Values estimated by a neural network (not simulated directly).

ML-r2SCAN+rVV10 predicts that Nb1 Pt1 (space group Pnma) has a K0 of 252 GPa.

ML-r²SCAN predicts that Ca1 Cu3 O12 Si4 (space group Im3̄) has an electron effective mass m* of 13.5 m0.